Provenance: each value below was estimated by a machine-learned model emulating the named method, and none was calculated or measured. Some random noise has been added.

Estimated HSE06 | chromium at an interstitial site held at the vacancy-centred SeV cluster in Si (silicon) | incremental binding energy (separate cluster and interstitial minus the combined complex, all neutral) | 2.6 eV
Within the estimated HSE06 approximation, the interstitial trapping energy for interstitial fluorine trapped by the vacancy-centred P4V cluster in diamond-cubic Ge (Fd-3m) (remark: all defects neutral) takes the value 1.4 eV.
Note on phosphorus occupying one Si site at the buried interface of amorphous Al0.6Si0.4O1.7-covered Si(100) (remark: an idealized interface; a learned potential made the glass): segregation energy (dopant energy at the best interface site minus that inside the semiconductor) with estimated r²SCAN is -0.68 eV.
Density functional theory with estimated HSE06 puts the complex binding energy (> 0 is attractive) for neutral defects for a pair made of a hydrogen-for-arsenic substitution and an aluminum vacancy (H_{As}–V_{Al}) in zinc-blende AlAs at 1.9 eV.
Based on estimated HSE06, the pair binding energy for neutral defects (positive means attraction) for Ba on the W site next to Sb on the W site (Ba_W–Sb_W) in tungstenite (tungsten(IV) sulfide) (P63/mmc, hexagonal) is estimated at 0.91 eV.
With the estimated HSE06 functional, the binding energy (positive if they attract) (between neutral defects) for the Pt$_{\mathrm{Ge}}$–Al$_{\mathrm{i}}$ complex in Ge works out to 2.6 eV.
